Rough figures, taken from calculations and perturbed at random.

Checked the approximate r²SCAN+rVV10 with HSE06 band edges electron barrier from PtSe2 into Mo0.25W0.75Se2 for Mo0.25W0.75Se2 on PtSe2 and got about 0.3 eV.
Evaluating the VBO (barrier for holes from MoSe2 into Si0.8Ti0.2O2) for the amorphous Ti0.2Si0.8O2/1L-MoSe2 interface (remark: a learned potential made the glass; this method failed its lab check) with approximate r²SCAN with hybrid band edges gives about 5.2 eV.
The per-defect segregation energy that approximate r²SCAN assigns to the Cu Σ27(115) GB with S segregated to interstitial position 1 is about -0.1 eV.
The short answer is that the approximate HSE06 binding energy for (V_B-H_i)⁰ from V_B⁻¹ + H_i⁺¹ (positive = bound) for a hydrogen–vacancy defect pair (H_i–V_B) in hexagonal boron nitride (remark: v_B can rearrange into a lower defect) is 3.4 eV.
This section concerns cubic PbSe(100)/cubic Ar(111), whose electron barrier from Ar into PbSe in approximate r²SCAN+rVV10 with HSE06 band edges is about -3.5 eV.
Result for a copper–carbon defect pair (Cu_i–C_Si) in alpha-quartz silicon dioxide (P3221, no. 154) (remark: C_Si–Cu_i can rearrange into a lower defect), approximate r²SCAN level, binding energy for (C_Si-Cu_i)⁰ from C_Si⁰ + Cu_i⁰ (positive = bound): 2.2 eV.
Method: approximate HSE06; property: binding energy for neutral pair from neutral constituents (positive = bound); structure: an yttrium–fluorine defect pair (Y_Zr–F_O) in zirconium orthosilicate (ZrSiO4) (I41/amd, no. 141); value: about 6.25 eV.
Checked the approximate r²SCAN (VASP, on a learned potential's structure, cutoff ev: 450, mesh ang: 32, semicore: True) per-defect segregation energy for the O-decorated Σ3(112) boundary in Mo (interstitial position 2, 3× supercell) and got -1.41 eV.
Question: For an yttrium–lanthanum defect pair (Y_Zr–La_Hf) in ordered Hf0.5Zr0.5O2 (Pc, no. 7, ordered mixed crystal) (remark: the host may rearrange around La_Hf–Y_Zr(+2); the host may rearrange around La_Hf–Y_Zr(+1)), what is the E(+2/+1) - E_VBM in approximate PBE0? Answer: about 0.96 eV.
